Machine-learning estimates, not calculations

* SiC in F-43m, Cl_int [+3], 3C: ML-estimated r2SCAN migration energy 2.6 eV
* monoclinic HfO2 in P21/c, N_i interstitial beside a P atom occupying an O site: ML-estimated HSE06 (remark: shallow levels aren't counted) location of ε(+6/+4) above the valence band edge 1.26 eV
* cubic Y2O3 in Ia-3, Sn substituting for Y paired with a missing O atom: ML-predicted HSE06 binding energy (positive if they attract) (between neutral defects) 2 eV
* SiGe, ordered as zinc blende (the real alloy is random), first-neighbour pair formed by the Li-on-Si substitution and a single O atom replacing Ge: estimated HSE06 binding energy for Li_Si(-1) + O_Ge(+1) → Li_Si–O_Ge(0) 2.88 eV
* h-BN in P63/mmc, extra F atom between lattice sites immediately neighbouring N at a site normally held by B: ML-HSE06 binding energy (positive if they attract) (N_B(0) + F_i(-1) → N_B–F_i(-1)) 1.05 eV
* BAs in F-43m, Cu(i) in charge state +2, zinc-blende: ML-estimated HSE06 energy barrier for diffusion (excluding formation) 1.32 eV
* HfZrO4 in Pc, Si on Zr's site next to interstitial N, an ordered alloy: ML-predicted HSE06 pair binding energy at total charge +5 2.75 eV
* cassiterite (SnO2), nearest-neighbour pair of S occupying one O site and substitutional Mg on the Sn site: ML-estimated HSE06 (remark: shallow levels aren't counted) E(0/-2) − E_VBM 2.29 eV
* hexagonal La2O3 in P-3m1, interstitial N next to interstitial vanadium (V, which isn't a vacancy): ML-predicted hybrid DFT (HSE06) (remark: shallow levels aren't counted) (5+/4+) defect level above the top of the valence band 1.23 eV
* wurtzite AlN, Ta substituting for Al paired with the Cl_N substitutional defect at nearest-neighbour distance: surrogate HSE06 (remark: shallow levels aren't counted) energy of the 0/-1 transition above the valence band top 5.38 eV
* β-Ga2O3, Zn replacing a Ga atom paired with a Na atom at an interstitial site: ML-predicted HSE06 binding energy (positive if they attract) (between neutral defects) 3.92 eV
* fluorite CaF2, Mn_Ca-P_Ca pair: estimated HSE06 binding energy of the pair in charge state -1 1.04 eV